Estimates, from a fitted model

# ML-estimated lattice part of the thermal conductivity [W/(m K)]; ML-estimated modulus of rigidity [GPa]
SnPtEu2 is 1.66 24.3
Ba₇Bi₈S₁₉ is 0.86 23.1
AgScSe₂ is 0.84 24.1
La0.623K0.267Fe4Sb12.02 is 1.46 55
GeScTe₃ is 1.79 17.2
Eu₂GaPt₃ [R-3m] is 2.72 41.2
Ca5In2Si6 is 2.80 33.8
AsCsK₂ is 0.395 7.1
Cd₅Ga₂Sb₆ is 1.24 21.6
Al₃C is 14.2 75
La₂Rh₃Sb₄ is 2.19 41.6
K₆Mg₃Sb₄ is 1.25 10.3
Rb₃B₀.₉₉Al₀.₀₁P₂ is 0.75 7.4
Ge₀.₉₀₉Sn₀.₁₀₁Te is 1.40 18.9
CoGeNb is 13.8 106
Ta₀.₈₁CoBi₀.₀₅Sb₀.₉₅ is 2.93 74
AlCa₃Sb₃ is 1.44 24.6
Au₀.₉₉Rh₀.₀₁As₂ is 2.31 35.7
Mg2.5Cd0.5Sb1.5Bi0.49Te0.01 [P-3m1] is 0.80 15.4
MnSb₂Zn₂ is 1.99 27.6
Ba₀.₀₆Eu₁.₉₄ZnSb₂ [P6₃/mmc] is 0.52 26.1
Ca2ZnSb2 is 1.38 24.6
Ag₃Er₂RbS₅ is 1.05 25.5
Lu5.97Sc0.03NiSb2 is 3.41 36.4